A fitted model's guesses for possibly hypothetical materials

ML-r²SCAN+rVV10 gives MnTiY2SrRb2S8 (R3m) a modulus of elasticity in tension of 68 GPa.

ML-r²SCAN+rVV10 predicts that BiBe4Ba3 (I4/mcm) has a modulus of elasticity in tension of 43.1 GPa.

ML-r2SCAN gives HfTaTe4P2Ir3 (Cc) a modulus of elasticity in tension of 159 GPa.

ML-r2SCAN gives Sn5Ta3B (Pmmm) a modulus of elasticity in tension of 160 GPa.

ML-r2SCAN predicts that Cr2V2C3 (I4/mmm) has a modulus of elasticity in tension of 376 GPa.

ML-r2SCAN predicts that Sc6ZnSn (P312) has a modulus of elasticity in tension of 96 GPa.

ML-r2SCAN gives WCu2Ti4Ta (C2/m) a modulus of elasticity in tension of 141 GPa.

ML-r2SCAN predicts that Ca6Fe3Te2Pt3S (F-43m) has a modulus of elasticity in tension of 66 GPa.